Estimates from a network trained on simulations for materials that may not exist (not simulated directly).

ML-r2SCAN+rVV10 run on F-43m ZnSe(110) deposited on Pm-3m Ca3SnO(110) (remark: this method failed a lab check) finished: W_sep = 0.9 J/m2
ML-r²SCAN run on Ca8Ti9Zn3Rh16 [R-3m] finished: shear modulus μ = 46 GPa